Surrogate-model predictions

crystal & theory & remark & W$_{sep}$ [J/m^2] \\
\hline
Cu(001) on LaGaO$_3$(010) & ML-r2SCAN+rVV10 & this method failed a lab check: a work of adhesion's change between two substrates & 1.93 \\
PrOCl(001) [P4/nmm] with a CuSe$_2$(101) [Pnnm] overlayer & ML-r2SCAN+rVV10 & this method failed a lab check: work of separation & 0.29 \\
P63/mmc MgMoN2(10-12) on R-3 Ba2BiSbO6(01-12) & ML-r2SCAN+rVV10 & - & 0.98 \\
SrMoO$_4$(001) [I4$_1$/a] with a LaOF(100) [P4/nmm] overlayer & ML-r2SCAN+rVV10 & - & 0.62 \\
Os(0001) [P6$_3$/mmc] with a Pd$_2$Si(10$\bar{1}$0) [P$\bar{6}$2m] overlayer & ML-r2SCAN+rVV10 & - & 4.05 \\
TiN(100) [Fm$\bar{3}$m] with a LaZn(110) [Pm$\bar{3}$m] overlayer & ML-r2SCAN+rVV10 & - & 1.49 \\
C(110) [Fd$\bar{3}$m] with a TiAl(101) [P4/mmm] overlayer & ML-r2SCAN+rVV10 & this method failed a lab check: work of separation & 5.05 \\
P63/mmc PtSn(10-10) on Pnma Ru2Si(100) & ML-r2SCAN+rVV10 & - & 2.93 \\
Sr(001) on YAlO$_3$(010) & ML-r2SCAN+rVV10 & this method failed a lab check: a work of adhesion's change between two substrates & 2.38 \\
Pt$_2$Ge(10$\bar{1}$0) [P$\bar{6}$2m] with a Pt$_2$Ge$_3$(201) [Pnma] overlayer & ML-r2SCAN+rVV10 & - & 2.74 \\
HgIn(01$\bar{1}$2) [R$\bar{3}$m] with a Dy(0001) [P6$_3$/mmc] overlayer & ML-r2SCAN+rVV10 & - & 2.21 \\
Pb(001) on TiB(210) & ML-r2SCAN+rVV10 & this method has passed no lab check, and failed one on pairs that react & 1.84 \\